Crystal & Symmetry & Theory & CIELAB lightness L* \\
\hline
Sr$_{4}$MgIn$_{3}$ & Im-3m & ML-r²SCAN & 83 \\